These calculated values have been blurred a little, so none is exact

approximate HSE06 run on rock-salt MgO, Ga_Mg-V_Mg complex finished: association energy for Ga_Mg(+1) + v_Mg(-2) → Ga_Mg–v_Mg(-1) = 0.59 eV
approximate HSE06 run on alpha-Al2O3, C atom occupying an Al site paired with C at an O site (remark: the host may rearrange around C_Al–C_O(+4); a level of C_Al–C_O may be missing) finished: +4/+3 level relative to the VBM = 1.06 eV
approximate HSE06 run on 4H-SiC (P63mc), first-neighbour pair formed by the Mg-on-Si substitution and substitutional Be on the Si site finished: fixed-charge binding energy (q = -1) = 0.12 eV
approximate HSE06 run on wurtzite GaN (P63mc), Be substituting for Ga as a nearest neighbour of F at an interstitial site (remark: Be_Ga–F_i(+1) can rearrange into a lower defect; Be_Ga–F_i can rearrange into a lower defect; F_i can rearrange into a lower defect) finished: binding energy of the pair in charge state +1 = 1.62 eV
approximate HSE06 run on monoclinic Ga2O3, Hf replacing a Ga atom next to substitutional Li on the Ga sublattice finished: binding energy (positive if they attract) (Hf_Ga(+1) + Li_Ga(+1) → Hf_Ga–Li_Ga(+2)) = -0.21 eV
approximate HSE06 run on diamond (C), complex of an O_C substitution and tin at a carbon site finished: 0/-1 thermodynamic level (from VBM) = 3.68 eV
approximate r2SCAN run on ZnSe (F-43m), +1 state of interstitial P, zinc-blende finished: energy barrier for diffusion (excluding formation) (in all three dimensions) = 0.8 eV
approximate HSE06 run on c-Si, gallium atom occupying a silicon site paired with substitutional tin on the silicon sublattice (remark: Ga_Si–Sn_Si(+1) may not be converged) finished: binding energy (positive if they attract) (Ga_Si(-1) + Sn_Si(0) + 2 h⁺ → Ga_Si–Sn_Si(+1)) = 0.51 eV